Machine-learning estimates, not calculations

Crystal; Method; Remark; Work of separation [J/m²]
hexagonal NbSe2(0001) grown on tetragonal Ta2B(001); ML-r²SCAN+rVV10; -; 2.61
Li(110) on Ti-ended Ti5Si3(10−11) (Mn5Si3 structure); ML-r²SCAN+rVV10; this method has passed no lab check, and failed one on pairs that react; 1.88
Fm-3m Rh(100) on P-3m1 SiTe2(01-11); ML-r²SCAN+rVV10; -; 3.29
tetragonal YSi2(001) grown on monoclinic Pt5Se4(001); ML-r²SCAN+rVV10; -; 1.67
P4/mmm FePt(101) on Pnma PtSi(011); ML-r²SCAN+rVV10; -; 2.92
orthorhombic YGe(010) grown on fcc Al(100); ML-r²SCAN+rVV10; -; 1.91
aragonite-type NdBO3(100) grown on cubic CaO(100); ML-r²SCAN+rVV10; -; 0.85
C15 YPt2(110) grown on palmierite-type Sr3V2O8(01-12); ML-r²SCAN+rVV10; this method failed a lab check: work of separation; 1.46
cubic CoSi(110) grown on tetragonal MnIr(110); ML-r²SCAN+rVV10; -; 3.99
cubic YMg(110) grown on fcc Ni(111); ML-r²SCAN+rVV10; -; 3.63
rhombohedral PdCoO2(0001) grown on monoclinic ZrS3(001); ML-r²SCAN+rVV10; this method failed a lab check: work of separation; 2.41
4H-type SiC(11−20) with a Mg(0001) overlayer; ML-r²SCAN+rVV10; this method failed its lab check; 2.21
cubic AlAs(110) grown on trigonal Sm2O2Se(01-11); ML-r²SCAN+rVV10; -; 0.9
cubic HfRu(110) grown on monoclinic HfSe3(001); ML-r²SCAN+rVV10; this method failed a lab check: work of separation; 2.03
AuCu3-type TmIn3(111) grown on cubic ZrC(100); ML-r²SCAN+rVV10; -; 1.78
rock-salt NdS(100) grown on orthorhombic GeS(100); ML-r²SCAN+rVV10; this method failed a lab check: work of separation; 0.91